Estimates for ideal, clean interfaces

## hexagonal Zr(101̄1)/tetragonal TaMoN(001) junction
ML-predicted r2SCAN+rVV10 results
separation work: 3.4 J/m²

## Im-3m Cr(110) on Fm-3m Cs2PtCl6(110)
ML-predicted r2SCAN+rVV10 results
remark: this method failed a lab check: work of separation
separation work: 1.9 J/m²